Surrogate-model predictions

{"compound": "baddeleyite-type HfO2", "system": "Re on Hf's site next to Se on O's site", "method": "estimated HSE06", "binding energy of the neutral pair [eV]": 0.79}
{"compound": "zinc-blende SiC", "system": "Ge on Si's site next to In on Si's site", "method": "surrogate HSE06", "binding energy (positive if they attract) (Ge_Si(0) + In_Si(0) → Ge_Si–In_Si(0)) [eV]": -0.09}
{"compound": "elemental silicon-I", "system": "complex of vanadium at an interstitial site and As at a substitutional site", "method": "ML-predicted DFT-HSE06", "binding energy (positive if they attract) (Fermi level at mid-gap) [eV]": -0.24}
{"compound": "wurtzite AlN", "space_group": "P63mc", "system": "Mn on Al's site next to interstitial K", "method": "surrogate HSE06", "binding energy (positive if they attract) (between neutral defects) [eV]": 4.2}
{"compound": "diamond (C)", "system": "substitutional Ge on the C sublattice paired with a vacancy on the C site", "method": "ML-estimated HSE06", "defect-pair binding energy for Ge_C(0) + v_C(-1) → Ge_C–v_C(-1) [eV]": 6.71}
{"compound": "antiferrodistortive SrTiO3", "system": "Ba on Sr's site next to W on Ti's site", "method": "surrogate HSE06", "equilibrium binding energy at mid-gap [eV]": -0.11}
{"compound": "hexagonal La2O3", "space_group": "P-3m1", "system": "complex of Al in place of one La atom and C replacing an O atom", "method": "ML-predicted HSE06", "energy gain upon Al_La(0) + C_O(-1) → Al_La–C_O(-1) [eV]": 0.66}
{"compound": "2H-WSe2", "space_group": "P63/mmc", "system": "nearest-neighbor pair of an In atom occupying a W site and an Al atom occupying a W site", "method": "ML-estimated HSE06", "charge-neutral pair binding energy [eV]": 0.63}
{"compound": "MgO", "space_group": "Fm-3m", "system": "Ag_Mg substitution paired with an Y atom occupying a Mg site", "method": "surrogate HSE06", "binding energy (positive if they attract) (Ag_Mg(-1) + Y_Mg(+1) → Ag_Mg–Y_Mg(0)) [eV]": 0.53}
{"compound": "cubic Y2O3", "system": "Mo_Y-Mo_Y pair", "method": "ML-predicted HSE06", "binding energy, neutral complex from neutral partners [eV]": 0.74}
{"compound": "zinc-blende GaAs", "system": "nearest-neighbour pair of substitutional Ta on the Ga site and a single C atom replacing As", "method": "ML-predicted HSE06", "pair binding energy for a Fermi level at the valence band's top [eV]": 0.65}
{"compound": "wurtzite ZnO", "space_group": "P63mc", "system": "Fe at an interstitial site adjacent to interstitial Zn", "method": "estimated HSE06", "binding energy (Fermi level at the conduction band's bottom) [eV]": 0.45}
{"compound": "cubic InP", "space_group": "F-43m", "system": "N on P's site next to a vacancy of In", "method": "ML-predicted HSE06", "binding energy associated with N_P(0) + v_In(-3) → N_P–v_In(-3) [eV]": 0.36}
{"compound": "bixbyite In2O3", "space_group": "Ia-3", "system": "complex of substitutional carbon on the indium sublattice and molybdenum in place of one indium atom", "method": "ML-estimated HSE06", "binding energy (attraction positive) for C_In(+1) + Mo_In(+1) → C_In–Mo_In(+2) [eV]": 0.56}
{"compound": "bulk 2H-WS2", "system": "Re on W's site next to Si on W's site", "method": "ML-estimated HSE06", "binding energy for E_F pinned at the valence band's top [eV]": 0.11}
{"compound": "α-quartz SiO2", "space_group": "P3221", "system": "Al on Si's site next to interstitial O", "method": "estimated HSE06", "binding energy in the neutral charge state [eV]": 1.67}
{"compound": "rhombohedral LaAlO3", "space_group": "R-3c", "system": "Mg_Al-Ta_La pair", "method": "ML-estimated HSE06", "binding energy (positive if they attract) (Mg_Al(-1) + Ta_La(0) → Mg_Al–Ta_La(-1)) [eV]": 0.26}
{"compound": "InGaZnO4", "space_group": "P2/m", "system": "Mg on In's site next to Ti on In's site, an ordered alloy", "method": "ML-HSE06", "energy released by the reaction Mg_In(0) + Ti_In(+1) → Mg_In–Ti_In(+1) [eV]": 0.1}
{"compound": "tetragonal rutile SnO2", "system": "complex of a single Cu atom replacing Sn and a vacancy on the O sublattice at nearest-neighbour separation", "method": "surrogate HSE06", "binding energy (positive if they attract) (Cu_Sn(-1) + v_O(+2) → Cu_Sn–v_O(+1)) [eV]": 2.09}
{"compound": "CaF2", "space_group": "Fm-3m", "system": "W occupying one Ca site adjacent to the Ca monovacancy", "method": "ML-estimated HSE06", "pair binding energy at total charge -3 [eV]": -0.54}
{"compound": "wurtzite GaN", "space_group": "P63mc", "system": "Hf_Ga substitutional defect with one Fe atom in place of a host Ga atom as its nearest neighbour", "method": "surrogate HSE06", "neutral-state association energy [eV]": 1.14}
{"compound": "monoclinic ZrO2", "space_group": "P21/c", "system": "nearest-neighbor pair of a Sc atom occupying a Zr site and Ba at a Zr site", "method": "ML-estimated HSE06", "binding energy for Ba_Zr(0) + Sc_Zr(-1) → Ba_Zr–Sc_Zr(-1) [eV]": 0.71}
{"compound": "HfZrO4", "space_group": "Pc", "system": "Na substituting for Zr paired with a Ta_Hf substitution, an ordered alloy", "method": "estimated HSE06", "defect-pair binding energy for Na_Zr(-1) + Ta_Hf(+1) → Na_Zr–Ta_Hf(0) [eV]": 0.42}
{"compound": "alpha-Al2O3", "system": "extra H atom between lattice sites as a nearest neighbour of Sn on the Al sublattice", "method": "ML-HSE06", "binding energy (positive if they attract) (Sn_Al(-1) + H_i(-1) → Sn_Al–H_i(-2)) [eV]": 0.3}